Estimates for ideal, clean interfaces

Within ML-r2SCAN+rVV10, a Fd-3m La2Sn2O7(100)/I4_1/a SrMoO4(001) junction is found to have an ideal work of separation of 1.16 J m⁻². Within ML-r2SCAN+rVV10, F-43m AlAs(110) on F-43m TiNiSn(110) is found to have an ideal work of separation of 2.49 J m⁻². Within ML-r2SCAN+rVV10, a Cmcm NiB(010)/Pm-3m Sr3BiN(100) junction (remark: this method failed a lab check: work of separation) is found to have an ideal work of separation of 1.13 J m⁻². Pm-3m NdCd(110) on P-4m2 Si3Ge(112) [diamond structure (110)] was studied in ML-r2SCAN+rVV10 (remark: this method failed a lab check: work of separation), where its ideal work of separation equals 2.48 J m⁻². an I4/mmm Hf3Te2(001)/I4/mmm MoSi2(101) junction was studied in ML-r2SCAN+rVV10, where its ideal work of separation equals 0.52 J m⁻². a Fm-3m LaTe(100)/Pm-3m MgPd(110) junction was studied in ML-r2SCAN+rVV10, where its ideal work of separation equals 1.44 J m⁻². a P-42_1m AgYTe2(001)/P2/c ScNbO4(010) junction was studied in ML-r2SCAN+rVV10, where its ideal work of separation equals 0.61 J m⁻². Within ML-r2SCAN+rVV10, an Im-3m W(110)/Pnma Ni2Si(100) junction is found to have an ideal work of separation of 4.76 J m⁻². Fm-3m InTe(111) on Fm-3m Au(111) was studied in ML-r2SCAN+rVV10, where its ideal work of separation equals 1.56 J m⁻². a Fd-3m SrPd2(110)/Pm-3m PrCd(110) junction was studied in ML-r2SCAN+rVV10, where its ideal work of separation equals 2.5 J m⁻². Within ML-r2SCAN+rVV10, a film of Al(001) on TiB(101) (remark: this method has passed no lab check, and failed one on pairs that react) is found to have an ideal work of separation of 3.31 J m⁻². a Pnma Ru4Si3(001)/P4_2/mmc PtS(110) junction was studied in ML-r2SCAN+rVV10 (remark: this method failed a lab check: work of separation), where its ideal work of separation equals 2.65 J m⁻².